ML estimates for known or invented materials

We ran ML-r²SCAN+rVV10 on amorphous Hf69Y21La10 oxide (remark: a learned potential made the glass) and found that its Young's modulus is 131 GPa.
When NbO1.329N0.781 glass is calculated with ML-r²SCAN+rVV10 (remark: a learned potential made the glass), the Young's modulus is 116 GPa.
We ran ML-r²SCAN+rVV10 on As53Sb11Te36 glass (at.%) (remark: a learned potential made the glass) and found that its Young's modulus is 22.9 GPa.
We ran ML-r²SCAN+rVV10 on (BaO)0.497(In2O3)0.193(Ga2O3)0.186(SnO2)0.124 glass (remark: a learned potential made the glass) and found that its Young's modulus is 65 GPa.
When (ZrO2)0.473(TiO2)0.429(Al2O3)0.099 glass is calculated with ML-r²SCAN+rVV10 (remark: a learned potential made the glass), the Young's modulus is 135 GPa.
We ran ML-r²SCAN+rVV10 on (ZrO2)0.628(SiO2)0.325(B2O3)0.047 glass (remark: a learned potential made the glass) and found that its Young's modulus is 101 GPa.
We ran ML-r²SCAN+rVV10 on amorphous Ti71Al21Nb8 oxide (remark: a learned potential made the glass) and found that its Young's modulus is 127 GPa.
We ran ML-r²SCAN+rVV10 on amorphous Al71Y14Hf12Ni3 oxide (remark: a learned potential made the glass) and found that its Young's modulus is 145 GPa.
We ran ML-r²SCAN+rVV10 on (Ta2O5)0.375(La2O3)0.188(BaO)0.266(SiO2)0.172 glass (remark: a learned potential made the glass) and found that its Young's modulus is 72 GPa.
When amorphous Hf62Si33Ti5 oxide is calculated with ML-r²SCAN+rVV10 (remark: a learned potential made the glass), the Young's modulus is 110 GPa.
When (TeO2)0.758(In2O3)0.242 glass is calculated with ML-r²SCAN+rVV10 (remark: a learned potential made the glass), the Young's modulus is 54 GPa.
We ran ML-r²SCAN+rVV10 on amorphous Zr62Sc26B12 oxynitride with 73% N (remark: a learned potential made the glass) and found that its Young's modulus is 148 GPa.
We ran ML-r²SCAN+rVV10 on amorphous Zr60Hf40 oxynitride with 37% N (remark: a learned potential made the glass) and found that its Young's modulus is 154 GPa.
When (BaO)0.8(SiO2)0.2 glass is calculated with ML-r²SCAN+rVV10 (remark: a learned potential made the glass), the Young's modulus is 42.5 GPa.
When (Ta2O5)0.48(Nb2O5)0.28(La2O3)0.24 glass is calculated with ML-r²SCAN+rVV10 (remark: a learned potential made the glass), the Young's modulus is 79 GPa.
When B12P88 glass (at.%, 3.318 g/cc) is calculated with ML-r²SCAN+rVV10 (remark: a learned potential made the glass), the Young's modulus is 220 GPa.